crystal, symmetry, method, mean linear thermal expansion at 300 K [ppm/K]
Hf12Se7S, C2/m, ML-r²SCAN+rVV10, 8.6